Calculated results with some random noise added

| formula | space group | case | method | remark | result |
|---|---|---|---|---|---|
| wurtzite beryllia | P6$_{3}$mc | As interstitial migration, q = -1 | approximate r2SCAN | - | E$_{mig}$ for 3D diffusion 0.34 eV |
| Ag | Fm-3m | Ta migration by the vacancy mechanism, fcc, on Ag's site, paired with a vacancy of Ag | approximate r2SCAN | The lowest form has the vacancy as far from the guest as the definition allows, so they may repel, and be kept together only by the definition | E$_{mig}$ for 3D diffusion 1 eV |
| ordered zinc-blende Si$_{0.5}$Ge$_{0.5}$ | F$\bar{4}$3m | Na interstitial migration, q = +1 | approximate r2SCAN | - | E$_{mig}$ for 3D diffusion 1.61 eV |
| rock-salt tantalum monocarbide | Fm$\bar{3}$m | V$_\text{Ta}$-mediated Cr$_\text{Ta}$ diffusion | approximate r2SCAN | The lowest form has the vacancy as far from the guest as the definition allows, so they may repel, and be kept together only by the definition | E$_{mig}$ for 3D diffusion 5.36 eV |
| SnO2 | P42/mnm | Ti migration by the interstitial mechanism, rutile, charge +4 | approximate r2SCAN | The lowest form's or the saddle's largest moves, in the smaller cell and then in HSE06, add up to over 0.8 Å, so HSE06's value is less sure | migration barrier height along [0 0 1] 0.03 eV |
| GaAs | F-43m | B migration by the vacancy mechanism, zinc-blende, on Ga's site, paired with a vacancy of Ga, charge -3 | approximate r2SCAN | - | E$_{mig}$ for 3D diffusion 3.01 eV |
| CdTe | F-43m | Ru migration by the interstitial mechanism, zinc-blende, charge +2, unpaired electrons: 4 | approximate r2SCAN | The search reached its limit of time before it had tried every likely hop, so a lower path is likelier than usual | E$_{mig}$ for 3D diffusion 0.38 eV |
| fcc copper | Fm$\bar{3}$m | V$_\text{Cu}$-mediated Si$_\text{Cu}$ diffusion | approximate r2SCAN | - | E$_{mig}$ for 3D diffusion 0.59 eV |
| Al2O3 | C2/m | Cr migration by the interstitial mechanism, θ-phase, charge +3, unpaired electrons: 3 | approximate r2SCAN | r2SCAN's barrier changed by +0.47 eV from the smaller supercell to the larger, so it may not be converged in the cell's size; In r2SCAN a form with the displaced host atom further from the guest, or the host further rearranged, lies up to 0.2 eV below the lowest compact form | migration barrier height along [0 1 0] 2.05 eV |
| rhombohedral yttrium oxyfluoride | R$\bar{3}$m | B interstitial migration, q = -1 | approximate r2SCAN | At the lowest form the closed shell isn't the lowest electronic state | energy barrier for migration within the (0 0 1) plane 0.98 eV |
| zinc-blende indium(III) phosphide | F$\bar{4}$3m | V$_\text{In}$-mediated Zr$_\text{In}$ diffusion, q = -2 | approximate HSE06 | - | E$_{mig}$ for 3D diffusion 1.83 eV |
| ordered zinc-blende In$_{0.5}$Ga$_{0.5}$As | P$\bar{4}$m2 | Mg interstitial migration, q = +2 | approximate HSE06 | - | energy barrier for migration within the (0 0 1) plane 0.61 eV |
| Ni | Fm-3m | Co migration by the vacancy mechanism, fcc, on Ni's site, paired with a vacancy of Ni | approximate r2SCAN | - | E$_{mig}$ for 3D diffusion 1.28 eV |
| bixbyite yttrium(III) oxide | Ia$\bar{3}$ | P interstitial migration, q = +5 | approximate r2SCAN | r2SCAN's barrier changed by -0.50 eV from the smaller supercell to the larger, so it may not be converged in the cell's size | E$_{mig}$ for 3D diffusion 2.84 eV |
| α-quartz silicon dioxide | P3$_{2}$21 | Ge interstitial migration, q = 0 | approximate r2SCAN | r2SCAN's barrier changed by +0.38 eV from the smaller supercell to the larger, so it may not be converged in the cell's size; The lowest form's or the saddle's largest moves, in the smaller cell and then in HSE06, add up to over 0.8 Å, so HSE06's value is less sure | migration barrier height along [0 0 1] 0.66 eV |
| garnet Y$_{3}$Al$_{5}$O$_{12}$ | Ia$\bar{3}$d | V$_\text{O}$-mediated C$_\text{O}$ diffusion, q = 0 | approximate HSE06 | - | E$_{mig}$ for 3D diffusion 3.11 eV |
| orthorhombic disilicon dinitride oxide | Cmc2$_{1}$ | W interstitial migration, q = +2, unpaired electrons: 2 | approximate r2SCAN | If the spin changes on the way, to 4 unpaired electrons, the barrier in r2SCAN could be as low as 0.76 eV; If the spin changes on the way, to 4 unpaired electrons, the barrier in HSE06 could be as low as 0.77 eV | migration barrier height along [0 0 1] 1.18 eV |
| diamond-cubic germanium | Fd$\bar{3}$m | V$_\text{Ge}$-mediated P$_\text{Ge}$ diffusion, q = -2, unpaired electrons: 1 | approximate HSE06 | At the lowest form or the saddle a carrier is only weakly bound, and spreads over much of the supercell | E$_{mig}$ for 3D diffusion 0.43 eV |
| hexagonal boron nitride | P6$_{3}$/mmc | V$_\text{N}$-mediated C$_\text{N}$ diffusion, q = 0 | approximate r2SCAN | - | E$_{mig}$ for 3D diffusion 6.1 eV |
| zinc-blende ZnS | F$\bar{4}$3m | Hf interstitial migration, q = +2 | approximate HSE06 | - | E$_{mig}$ for 3D diffusion 0.84 eV |
| HfZrO4 | Pc | F migration by the interstitial mechanism, ordered ferroelectric, charge -1 | approximate r2SCAN | - | migration barrier height along [0 0 1] 1.13 eV |
| GeO2 | P42/mnm | Al migration by the vacancy mechanism, rutile, on Ge's site, paired with a vacancy of Ge, charge -5 | approximate HSE06 | The guest and the vacancy have formal charges of one sign, so they may repel, and be kept together only by the definition | migration barrier height along [1 $\bar{1}$ 0] 2.35 eV |
| zircon-type hafnium orthosilicate | I4$_{1}$/amd | Au interstitial migration, q = -1 | approximate r2SCAN | - | migration barrier height along [0 0 1] 0.05 eV |
| rhombohedral lanthanum aluminum oxide | R$\bar{3}$c | Br interstitial migration, q = +1 | approximate r2SCAN | - | E$_{mig}$ for 3D diffusion 1.61 eV |
| wurtzite zinc(II) oxide | P6$_{3}$mc | Zr interstitial migration, q = +4 | approximate HSE06 | In r2SCAN another form that isn't compact lies up to 0.4 eV below the one that the barrier counts from | energy barrier for migration within the (0 0 1) plane 1.51 eV |
| β-gallia | C2/m | Zn interstitial migration, q = +2 | approximate r2SCAN | - | migration barrier height along [0 1 0] 0.13 eV |
| TiO2 | P42/mnm | La migration by the interstitial mechanism, rutile, charge +3 | approximate r2SCAN | The r2SCAN search in the smaller supercell gave a path whose top lies 0.3 eV above this path's highest saddle in that same cell; r2SCAN's barrier changed by -0.38 eV from the smaller supercell to the larger, so it may not be converged in the cell's size; In r2SCAN a form with the displaced host atom further from the guest, or the host further rearranged, lies up to 0.7 eV below the lowest compact form | E$_{mig}$ for 3D diffusion 1.67 eV |
| zinc-blende gallium(III) phosphide | F$\bar{4}$3m | Br interstitial migration, q = -1 | approximate HSE06 | The lowest form's or the saddle's largest moves, in the smaller cell and then in HSE06, add up to over 0.8 Å, so HSE06's value is less sure | E$_{mig}$ for 3D diffusion 1.01 eV |
| SiC | F-43m | Sn migration by the vacancy mechanism, 3C, on Si's site, paired with a vacancy of Si, charge -1, unpaired electrons: 1 | approximate r2SCAN | The final single points moved r2SCAN's barrier by -0.13 eV, so it depends on the k-points, or on which electronic state a run finds; At the lowest form or the saddle a carrier is only weakly bound, and spreads over much of the supercell | E$_{mig}$ for 3D diffusion 3.65 eV |
| zinc-blende ZnSe | F$\bar{4}$3m | V$_\text{Se}$-mediated Cl$_\text{Se}$ diffusion, q = +3 | approximate HSE06 | The guest and the vacancy have formal charges of one sign, so they may repel, and be kept together only by the definition | E$_{mig}$ for 3D diffusion 1.4 eV |
| monoclinic zirconium oxide | P2$_{1}$/c | W interstitial migration, q = +6 | approximate r2SCAN | r2SCAN's barrier changed by -0.81 eV from the smaller supercell to the larger, so it may not be converged in the cell's size; The r2SCAN search in 96 sites also met a path whose top is at only about 2.0 eV | migration barrier height along [1 0 1] 2.15 eV |
| SrTiO3 | I4/mcm | N migration by the interstitial mechanism, tetragonal, charge -1 | approximate HSE06 | - | E$_{mig}$ for 3D diffusion 1.47 eV |